ML estimates for possibly hypothetical materials (not calculations)

Compound	Functional	Result
Fm-3m ScS(100) on P42/mnm RuO2(110), fit 2	ML-r2SCAN+rVV10	contact potential difference Φ(ScS) − Φ(RuO2) -2.68 eV
Fm-3m VN(100) on I-4 Ni3P(110)	ML-r2SCAN+rVV10	contact potential difference Φ(VN) − Φ(Ni3P) -1.12 eV
Fd-3m YIr2(100) on P63/mmc Hf(10-10)	ML-r2SCAN+rVV10	contact potential difference Φ(YIr2) − Φ(Hf) 0.62 eV
P63/mcm Sc5Si3(10-10) on Pmmn Cu3Al(100)	ML-r2SCAN+rVV10	contact potential difference Φ(Sc5Si3) − Φ(Cu3Al) -1.52 eV
LaRh(010) [Cmcm] deposited on Co(0001) [P6_3/mmc]	ML-r2SCAN+rVV10	contact potential difference Φ(LaRh) − Φ(Co) -2.21 eV
Co2MnGe(100) [Fm-3m] deposited on Ni2Si(100) [Pnma]	ML-r2SCAN+rVV10	contact potential difference Φ(Co2MnGe) − Φ(Ni2Si) -0.36 eV
Nb(100) [Im-3m] deposited on Ru(0001) [P6_3/mmc]	ML-r2SCAN+rVV10	contact potential difference Φ(Nb) − Φ(Ru) -1.48 eV
NbN(10-10) [P-6m2] deposited on ThN(100) [Fm-3m]	ML-r2SCAN+rVV10	contact potential difference Φ(NbN) − Φ(ThN) 3.09 eV
Hf3Te2(001) [I4/mmm] deposited on Ru(0001) [P6_3/mmc], fit 2	ML-r2SCAN+rVV10	contact potential difference Φ(Hf3Te2) − Φ(Ru) -1.05 eV
Pm(0001) [P6_3/mmc] deposited on YGa2(0001) [P6/mmm]	ML-r2SCAN+rVV10	contact potential difference Φ(Pm) − Φ(YGa2) -1.41 eV
MoTe2(001) [P2_1/m] deposited on PtSe2(0001) [P-3m1]	ML-r2SCAN+rVV10	contact potential difference Φ(MoTe2) − Φ(PtSe2) -0.17 eV
Fm-3m Cu(110) on P-6m2 ZrTe(11-20), fit 3	ML-r2SCAN+rVV10	contact potential difference Φ(Cu) − Φ(ZrTe) 0.90 eV
P-6m2 TaN(11-20) on P42/mnm CoGa3(100)	ML-r2SCAN+rVV10	contact potential difference Φ(TaN) − Φ(CoGa3) 0.19 eV
La(0001) [P6_3/mmc] deposited on Co2MnSi(111) [Fm-3m]	ML-r2SCAN+rVV10	contact potential difference Φ(La) − Φ(Co2MnSi) -0.69 eV
MgCu2(100) [Fd-3m] deposited on Ni(100) [Fm-3m]	ML-r2SCAN+rVV10	contact potential difference Φ(MgCu2) − Φ(Ni) -0.75 eV
Cu3Ge(100) [Pmmn] deposited on ScRh3(111) [Pm-3m]	ML-r2SCAN+rVV10	contact potential difference Φ(Cu3Ge) − Φ(ScRh3) 0.50 eV